Note: every value here is a machine-learned estimate of the named method's result; none was calculated or measured. Some random noise has been added.

If you need the binding energy (neutral pair from neutral constituents, energy cost of separating the pair) for Co on Si's site next to interstitial Mo in ZrSiO4 (I41/amd), surrogate DFT-HSE06 gives 5.9 eV.
Estimated relaxed separation work for a layer of indium(101) on a substrate of titanium monosilicide (001) (FeB type) with 6.8 hydrogen atoms per square nanometre sandwiched between them (remark: this method has passed no lab check, and failed one on pairs that react) (surrogate r²SCAN+rVV10): 1.4 J m-2.
The surrogate DFT-r2SCAN number for the relaxed adhesion energy (work per area to split the interface, minimized over which surface keeps the impurity) of the interface between tungsten(110) and Co-terminated cobalt monosilicide (111) (FeSi type) containing a sheet density of 6.0e14 oxygen atoms per cm² (remark: not checked against measurements) is 1.65 J m-2.
The surrogate DFT-r2SCAN result for the work of separation of aluminum(111) in contact with molybdenum disilicide (101) (molybdenum disilicide type) across an interface containing an amount of sulfur equivalent to 0.33 ML (remark: not checked against measurements) is 0.86 J m-2.
Within the surrogate DFT-HSE06 approximation, the pair binding energy for neutral pair from neutral constituents (energy released on pairing) for sodium at the gallium position adjacent to bromine at the arsenic position in zinc blende gallium arsenide (No. 216) takes the value 2.7 eV.
Modelling the Fe–Ca complex (Fe_i–Ca_Ge) in α-Ge with surrogate DFT-HSE06, one finds that the binding energy (positive if they attract) (between neutral defects) is about 2.0 eV.
For F on Si's site next to interstitial Cr in diamond cubic Si (Fd-3m), the binding energy (positive if they attract) (between neutral defects) expected from surrogate DFT-HSE06 is 2.3 eV.
Based on surrogate DFT-HSE06, the binding energy (neutral defects, energy cost of separating the pair) for a pair made of the copper interstitial and substitutional rhenium on the zirconium site in HfZrO₄ (Pc, chemically ordered alloy) is estimated at 3.8 eV.
Q: What is the surrogate DFT-HSE06 binding energy of the complex for neutral defects (> 0 is attractive) for a defect pair of a substitutional Ag atom and a vanadium interstitial defect in diamond cubic silicon (Fd-3m)? A: 2.3 eV.
